Task: estimate the ML-r²SCAN result for Zr4Ru3Pd in Pmmm, orthorhombic.
Answer: ΔHf (incl. SOC) -0.6 eV per atom